Machine-learning estimates for known or invented materials (not first-principles results).

ML-DFT-r2SCAN run on Ag4Gd2O5 (space group P-1) finished: mean electron mass = 0.65 m_e
ML-r²SCAN+rVV10 run on Li6Zn3Si2Ge17 (space group P1) finished: mean electron mass = 0.30 m_e
ML-DFT-r2SCAN run on K3Bi2(PO4)3 (space group C2/c) finished: mean electron mass = 1.89 m_e
ML-r²SCAN+rVV10 run on C15H15ClCuN3 (space group Cmc21) finished: mean electron mass = 5.5 m_e
ML-r²SCAN+rVV10 run on L-cysteine form I (C3H7NO2S) finished: mean electron mass = 3.7 m_e
ML-r²SCAN+rVV10 run on Hg(IO3)2 (space group P21/c) finished: mean electron mass = 1.26 m_e
ML-r²SCAN+U run on SrCaCdGePd2O8 (space group R-3) finished: mean electron mass = 2.01 m_e
ML-DFT-r2SCAN run on Zn3MoN4 (space group I-42m) finished: mean electron mass = 0.93 m_e
ML-r²SCAN+rVV10 run on PtC3O3Cl2 (space group C2/m) finished: mean electron mass = 2.57 m_e
ML-r²SCAN+U run on NiLuF5 (space group C2/c) finished: mean electron mass = 18.7 m_e
ML-r²SCAN+U run on Li5IO4 (space group P-1) finished: mean electron mass = 0.95 m_e
ML-DFT-r2SCAN run on Li6In2Ga4Te3Se3S6 (space group R3m) finished: mean electron mass = 0.249 m_e